Estimates for ideal, clean interfaces

{"formula": "Re(10-11) with a CuAl(11-2) overlayer", "xc": "ML-predicted r2SCAN+rVV10", "ideal work of separation [J/m²]": 4.5}
{"formula": "Na₃Sb(0001) with a ScAs(100) overlayer", "xc": "ML-predicted r2SCAN+rVV10", "remark": "this method failed a lab check: work of separation", "ideal work of separation [J/m²]": 0.43}
{"formula": "MgTe(10-10) with a ZrSi₂(001) overlayer", "xc": "ML-predicted r2SCAN+rVV10", "remark": "this method failed a lab check: work of separation", "ideal work of separation [J/m²]": 0.84}
{"formula": "Pm-3n Nb3Au(100) on P63/mmc Tl(10-10)", "xc": "ML-predicted r2SCAN+rVV10", "ideal work of separation [J/m²]": 1.96}
{"formula": "NiTe₂(0001) with a Mn₂Au(001) overlayer", "xc": "ML-predicted r2SCAN+rVV10", "ideal work of separation [J/m²]": 1.91}
{"formula": "Pd₇Se₄(010) with a CuAu₃(100) overlayer", "xc": "ML-predicted r2SCAN+rVV10", "ideal work of separation [J/m²]": 2.49}
{"formula": "In₂Ge₂O₇(110) with a TiH₂(112) overlayer", "xc": "ML-predicted r2SCAN+rVV10", "remark": "this method failed a lab check: work of separation", "ideal work of separation [J/m²]": 1.99}
{"formula": "Mo₃Ga(110) with an Al(100) overlayer", "xc": "ML-predicted r2SCAN+rVV10", "ideal work of separation [J/m²]": 4.53}